Surrogate-model predictions for real and hypothetical materials (not first-principles results)

[ML-HSE06 + SOC] InAs0.75P0.25/AlAs0.875P0.125 on GaAs0.6875Sb0.3125(110) (remark: this method failed a lab check): band offset CBM(AlAs0.875P0.125) − CBM(InAs0.75P0.25) = 0.65 eV
[ML-r²SCAN+rVV10] Ni(111) bonded to FeSi-structured CoSi(110) (remark: this method failed a lab check): interface separation energy = 3.91 J m⁻²
[ML-r2SCAN] Ag2Cd2As2Se5S [P21], (20-1) facet: surface energy γ = 0.28 J m⁻²
[ML-r²SCAN+rVV10] P42/mnm RuO2(110) on I-42d CuGaSe2(101), fit 2 (remark: this method failed a lab check): work of separation per unit area = 0.98 J m⁻²
[ML-r²SCAN+rVV10 with HSE06 band edges] I4/mmm Ca4As2O(001) on Pnma YF3(010): band offset VBM(Ca4As2O) − VBM(YF3) = 6.68 eV
[ML-r2SCAN] Ni2ZrSi [P63/mmc]: enthalpy of formation = -0.76 eV per atom
[ML-r²SCAN with HSE06 band edges] HfAl3–6H-SiC(000-1) interface (remark: this method failed a lab check): electron barrier height = 2.10 eV
[ML-r²SCAN+rVV10 with HSE06 band edges] film of BaHBr(001) on NaErS2(10-14) (remark: 4f levels left out): band offset VBM(BaHBr) − VBM(NaErS2) = -0.31 eV